Calculated results with some random noise added

{"formula": "fcc nickel", "sg": "Fm3̄m", "case": "Ni-vacancy-assisted migration of Ni-site Ge", "xc": "approximate DFT (r2SCAN)", "migration energy (Em) for three-dimensional transport [eV]": 1.5}
{"formula": "orthorhombic yttrium trifluoride", "sg": "Pnma", "case": "C interstitial migration, +4 charge state", "xc": "approximate DFT (r2SCAN)", "energy barrier for migration along [0 1 0] [eV]": 2.21}
{"formula": "zinc blende ZnS", "sg": "F4̄3m", "case": "Zn-vacancy-assisted migration of Zn-site Ca, -2 charge state", "xc": "approximate hybrid DFT (HSE06)", "remark": "The r2SCAN search in 216 sites also met a path whose top is at only about 1.3 eV", "migration energy (Em) for three-dimensional transport [eV]": 1.68}
{"formula": "SnO", "sg": "P4/nmm", "case": "Pd migration by the interstitial mechanism, tetragonal, charge 0", "xc": "approximate DFT (r2SCAN)", "(0 0 1) in-plane migration barrier [eV]": 1.05}
{"formula": "zinc blende indium(III) phosphide", "sg": "F4̄3m", "case": "C interstitial migration, +2 charge state", "xc": "approximate hybrid DFT (HSE06)", "migration energy (Em) for three-dimensional transport [eV]": 1.71}
{"formula": "orthorhombic nickel monosilicide", "sg": "Pnma", "case": "Si-vacancy-assisted migration of Si-site As", "xc": "approximate DFT (r2SCAN)", "energy barrier for migration along [0 1 0] [eV]": 1.18}
{"formula": "4H-silicon carbide", "sg": "P6₃mc", "case": "Ar interstitial migration, neutral", "xc": "approximate hybrid DFT (HSE06)", "remark": "At the highest saddle the closed shell isn't the lowest electronic state", "(0 0 1) in-plane migration barrier [eV]": 2.04}
{"formula": "rhombohedral yttrium oxyfluoride", "sg": "R3̄m", "case": "Au interstitial migration, +1 charge state", "xc": "approximate DFT (r2SCAN)", "(0 0 1) in-plane migration barrier [eV]": 1.7}
{"formula": "bulk 2H-molybdenum disulphide", "sg": "P6₃/mmc", "case": "Sn interstitial migration, neutral, unpaired electrons: 2", "xc": "approximate DFT (r2SCAN)", "remark": "r2SCAN's barrier changed by -0.24 eV from the smaller supercell to the larger, so it may not be converged in the cell's size; In r2SCAN, at the lowest form, 2.0 electrons are in levels that lie above the host's conduction edge or under 0.15 eV below it, so they may be the host's, and the defect may not hold this charge there; In r2SCAN, at the highest saddle, 1.0 electrons are in levels that lie above the host's conduction edge or under 0.15 eV below it, so they may be the host's, and the defect may not hold this charge there; If the spin changes on the way, to 0 unpaired electrons, the barrier in r2SCAN could be as low as 0.82 eV", "(0 0 1) in-plane migration barrier [eV]": 1.12}
{"formula": "rutile stannic oxide", "sg": "P4₂/mnm", "case": "Sn-vacancy-assisted migration of Sn-site Ta, -3 charge state", "xc": "approximate DFT (r2SCAN)", "energy barrier for migration along [0 0 1] [eV]": 3.27}
{"formula": "polar orthorhombic hafnia", "sg": "Pca2₁", "case": "As interstitial migration, +5 charge state", "xc": "approximate DFT (r2SCAN)", "energy barrier for migration along [0 0 1] [eV]": 2.5}
{"formula": "wurtzite aluminum nitride", "sg": "P6₃mc", "case": "Fe interstitial migration, +2 charge state", "xc": "approximate DFT (r2SCAN)", "remark": "At the highest saddle the closed shell isn't the lowest electronic state; If the spin changes on the way, to 4 unpaired electrons, the barrier in r2SCAN could be as low as 1.30 eV; In HSE06 the form with 4 unpaired electrons is 0.10 eV lower, and its own barrier is 1.11 eV; If the spin changes on the way, to 2 unpaired electrons, the barrier in r2SCAN in the smaller cell could be as low as 1.97 eV", "(0 0 1) in-plane migration barrier [eV]": 3.29}